Output of a DFT surrogate (not first-principles results)

At the ML-r2SCAN level, monoclinic CuGaSeS (No. 9) (remark: without LO-TO splitting) shows an ω$_{max}$(Γ) of 337 cm⁻¹.
According to ML-r2SCAN, monoclinic Nb$_4$Si$_3$ (No. 15) (remark: without LO-TO splitting) has an ω$_{max}$(Γ) of 442 cm⁻¹.
At the ML-r²SCAN+rVV10 level, orthorhombic Ba$_3$ThS$_7$ (No. 44) (remark: without LO-TO splitting) shows an ω$_{max}$(Γ) of 496 cm⁻¹.
According to ML-r2SCAN, orthorhombic Al$_2$SnB$_2$O$_7$ (No. 38) (remark: without LO-TO splitting) has an ω$_{max}$(Γ) of 1357 cm⁻¹.